Estimates for ideal, clean interfaces

Formula & Method & Remark & Work of separation [J/m^2] \\
\hline
CsCl-type HoRh(100)/cubic MgS(100) stack & ML-estimated r²SCAN+rVV10 & this method failed a lab check: work of separation & 1.46 \\
molybdenum disilicide-type WSi$_2$(110) covered by Au(001) & ML-estimated r²SCAN+rVV10 & this method has passed no lab check, and failed one on pairs that react & 2.68 \\
I4/mmm WSi2(001) on Pm-3m ZrRu(100) & ML-estimated r²SCAN+rVV10 & - & 5.45 \\
B-type pentoxide-type Nb$_2$O$_5$(110) covered by Al(111) & ML-estimated r²SCAN+rVV10 & this method failed a lab check: a work of adhesion's change between two substrates & 1.26 \\